Estimates, from a fitted model

For each compound: ML-estimated bandgap [eV]; ML-estimated compression modulus [gigapascals]
Nb2Sn0.96Fe0.04O7 (niobium tin iron oxide): 3.25 150
V2SnS7 (vanadium tin sulfide): 0.88 33
Mn3W2Se6O22: 3.16 50
Lu0.9985La0.0015ScO3 (lutetium lanthanum scandium oxide): 5.90 180
K0.95Rb0.05I: 5.95 12
ordered Rb0.5Na0.5CeSe2: 2.29 35
KO12Sb3Te2: 3.83 54
Hf0.5Ti0.5Se2: 0.31 39
Cu0.47Ag0.03GePb1.75S4: 1.56 39
CuInGeS4: 2.22 46
Rb0.75K0.25B2SbO6: 4.30 67
DyK6Te3Cl21: 2.66 16
Al0.45Cd0.83Sb0.17Te0.55: 1.48 40
Al0.544Fe0.096In0.13Ga0.23N: 3.10 180
LuNb2BiO8 (lutetium niobium bismuth oxide): 3.42 140
CuVS2 (copper vanadium sulfide): 0.73 100
BaLi2SiS4: 4.22 45
GeS2O6: 5.79 20
NaSb3PbS6: 1.56 29
Tl3Nb2InSe11: 1.30 23
HoAgSe2 (holmium silver selenide): 1.80 56
Cs2NaLaBr5.98O0.02: 5.40 15
Cu2Hg0.54Cd0.46I4 (copper mercury cadmium iodide) (I-42m, No. 121): 2.06 21
cesium metazirconate (Cs2ZrO3): 4.91 48
LiTa3Bi2.8Gd1.2O12: 3.63 110
BiCe3TbAs2O14: 2.82 130
Sn0.95Pb0.05O2: 3.59 210
Cs3Nd2Ag3Se7: 1.94 28
Ta3Ge10N2O12: 2.29 61
K2PdI6 (potassium palladium iodide): 1.11 14
Cs0.05K0.95Cl: 8.34 18
Ba5Nb3.8Ta0.2O15 (barium niobium tantalum oxide): 3.83 120